# Machine-learning estimates for known or invented materials (not calculations)

When N vacancy in NaFeN [P21/c] is calculated with ML-DD-RSH-CAM (remark: further charges may be stable), the transition level above valence band (+1/0) is 1.3 eV.